Surrogate-model predictions

Crystal; Space group; System; Method; Result
wurtzite gallium nitride; P63mc; substitutional B impurity at the Ga site adjacent to a substitutional Ti impurity at the Ga site; surrogate HSE06 hybrid DFT; binding energy of the complex ((B_Ga-Ti_Ga)^{×} from B_Ga^{×} + Ti_Ga^{×}, energy released on pairing) 0.15 eV
zincblende gallium arsenide; -; substitutional Hf impurity at the Ga site adjacent to a K interstitial defect; surrogate HSE06 hybrid DFT; binding energy of the complex (neutral defects, energy released on pairing) -0.03 eV
magnesium oxide; Fm-3m; substitutional B impurity at the Mg site adjacent to a substitutional Mn impurity at the Mg site; ML-estimated HSE06 hybrid DFT; binding energy of the complex ((B_Mg-Mn_Mg)′′ from B_Mg′ + Mn_Mg′, energy released on pairing) 1.43 eV
monoclinic zirconia; -; Li interstitial defect adjacent to an O self-interstitial; ML-HSE06 hybrid DFT; binding energy of the complex (neutral defects, energy released on pairing) 2.69 eV
monoclinic gallium oxide; -; substitutional C impurity at the O site adjacent to a substitutional Sc impurity at the Ga site; ML-predicted HSE06 hybrid DFT; binding energy of the complex ((C_O-Sc_Ga)^{•} from C_O^{•} + Sc_Ga^{×}, energy released on pairing) -0.01 eV
hafnium oxide; Pca21; substitutional As impurity at the Hf site adjacent to a substitutional Mn impurity at the Hf site; surrogate HSE06 hybrid DFT; binding energy of the complex ((As_Hf-Mn_Hf)′ from As_Hf^{•} + Mn_Hf′′, energy released on pairing) 0.66 eV
Si2N2O; Cmc21; Be on Si's site next to N on O's site; surrogate HSE06 hybrid DFT; binding energy of the complex ((Be_Si-N_O)^{×} from Be_Si^{×} + N_O^{×}, energy released on pairing) 1.8 eV
2H-aluminum nitride; -; substitutional Ca impurity at the Al site adjacent to a substitutional Mn impurity at the Al site; ML-HSE06 hybrid DFT; binding energy of the complex (neutral defects, energy released on pairing) 1.13 eV